formula; theory; remark; result
In0.5Al0.5P/Si0.5Ge0.5 on In0.1875Ga0.8125As(001); ML-HSE06 + SOC; this method failed a lab check; CBM of Si0.5Ge0.5 relative to In0.5Al0.5P -0.36 eV
interface of In0.25Al0.75As0.5625P0.4375 with GaAs0.5625Sb0.4375, strained to Al0.5Ga0.5P (001); ML-HSE06 + SOC; this method failed a lab check; CBM of GaAs0.5625Sb0.4375 relative to In0.25Al0.75As0.5625P0.4375 0.22 eV